crystal, space group, theory, remark, result
RhGa on AlGaN2(000-1), -, ML-r²SCAN with HSE06 band edges, this method failed a lab check, electron barrier 2.26 eV
Au1 Ca1 Ga1 Y1, P4mm, ML-r2SCAN, -, plasma frequency 4.57 eV